Estimates for ideal, clean interfaces

ML-estimated r2SCAN+rVV10 gives Sn(101) [I4_1/amd]/Bi2O2Se(101) [I4/mmm] (remark: this method failed a lab check: work of separation) a work per unit area to separate the interface into two free surfaces of 0.6 J/m2.
ML-estimated r2SCAN+rVV10 gives Fm-3m AcH2(111) on Pm-3m HfRu(110) a work per unit area to separate the interface into two free surfaces of 2.2 J/m2.